Neither calculated nor measured, every value below is a machine-learned model's estimate of what the named method would find. Some random noise has been added.

System: substitutional Si on the Te site next to one Au atom in an interstitial position in CdTe (F-43m); functional: ML-predicted HSE06; neutral complex binding energy: 1.4 eV.
In ML-predicted r2SCAN+rVV10, the relaxed separation work (lower of the values for leaving the impurity on the film or on the substrate) associated with CuAu(101) bonded to rutile-type ZnF2(110) with C at an areal density of 6.5 nm^-2 in between (remark: this method failed a lab check: a work of adhesion's change between two substrates) is about 0.5 J/m².
The ML-predicted HSE06 data give the defect-pair binding energy for the H interstitial adjacent to interstitial Ag in SnO (P4/nmm) (remark: all defects neutral) as about 0.1 eV.
For interstitial Ta adjacent to a substitutional Bi atom in Si (Fd-3m), the neutral complex binding energy at the ML-predicted HSE06 level of theory is about 0.1 eV.
The predicted solute segregation energy (energy with the dopant at its preferred interface site less that with it in the semiconductor) for vanadium at an interstitial site in the interfacial region of ScGe/Si(110) (remark: an idealized interface), using ML-predicted r2SCAN, is about -2.98 eV.
Modelling Mo substituting for Ga directly beside Pd substituting for Ga in zinc-blende GaSb (remark: all defects neutral) with ML-predicted HSE06, one finds that the binding energy is 0.7 eV.
Within ML-predicted r2SCAN, the relaxed separation work for a film of Rh(001) on rutile-type SnO2(110) with B at a coverage of 0.31 ML at the interface (remark: not checked against measurements) comes to 1.21 J/m².
For WB(112) (α-MoB structure) covered first with C at a dose of 1.0e15 cm^-2 and then with NiAl(110) (remark: not checked against measurements), the relaxed interfacial work of separation expected from ML-predicted r2SCAN is 2.08 J/m².
Here the total complex binding energy (summed formation energies of the neutral constituents minus that of the neutral cluster) for the dopant-decorated vacancy Sb2InV in germanium is given by ML-predicted HSE06 as 4.50 eV.
Question: For the Ag(001)/Mo2C(111) (ζ-Fe2N structure) interface after the addition of an amount of S equivalent to 0.64 ML (remark: not checked against measurements), what is the relaxed work of separation (impurity left on the energetically preferred surface) in ML-predicted r2SCAN? Answer: 0.7 J/m².
